Surrogate-model predictions (not calculations):

When Bi4Y6Se15 [P-1, no. 2] is calculated with ML-r2SCAN, the electronic part of the relative permittivity at the r²SCAN level is 9.3. We ran ML-HSE06 on BiRbO2 [R-3m, no. 166] and found that its high-frequency dielectric constant ε∞ is 4.53.